Compound  Space group  Case  Method  Remark  Result
Ba2MgBiSb  Cmc21  O on Bi's site  ML-DD-RSH-CAM  further charges may be stable  donor ionization energy (+1/0) 0.3 eV
Ge2O4Pb  Cmcm, #63  at a temperature of 300 K  ML-r2SCAN+U  -  median phonon scattering time for heat-carrying modes 3.3 ps